Surrogate-model predictions

I-4 Ni3P(110) on C2 Ni5Ge3(100) by surrogate r2SCAN+rVV10 -> separation work 3.07 J/m²
Cmmm Ta5B6(010) on P42/mnm MgF2(100) by surrogate r2SCAN+rVV10 (remark: this method failed a lab check: work of separation) -> separation work 0.53 J/m²
BaMg2As2(0001) [P-3m1] on top of sodium yttrium sulfide (0001) [R-3m] by surrogate r2SCAN+rVV10 -> separation work 0.47 J/m²
gallium(010)/PdCoO2(01−12) (delafossite type) interface by surrogate r2SCAN+rVV10 (remark: this method has passed no lab check, and failed one on pairs that react) -> ideal work of separation (W_sep) 2.19 J/m²